BaZnS2 (space group Pnma) by ML-r²SCAN and r²SCAN+rVV10 => static dielectric constant 14.2
Ca1 Ni1 Zn1(100) surface (space group Pnma) by ML-DFT (r2SCAN) => work function Φ 2.52 eV